| crystal | symmetry | case | theory | E_m [eV] |
|---|---|---|---|---|
| SrAl4O7 | C2/c | Sr migration by the vacancy mechanism, charge: 2, path: the easiest | ML-r2SCAN on a learned potential's paths | 3.1 |
| InSbSe3 | Cmc2_1 | interstitial Sb diffusion, ion charge: 2, path: the easiest | ML-HSE06 on a learned potential's paths | 0.6 |
| MgSr7Se8 | F-43m | Mg migration by the interstitial mechanism, charge: 2, path: the easiest | ML-HSE06 on a learned potential's paths | 1.0 |
| ordered Zn0.25Cd0.75S | P-43m | interstitial Zn diffusion, ion charge: 2, path: the easiest | ML-HSE06 on a learned potential's paths | 1.0 |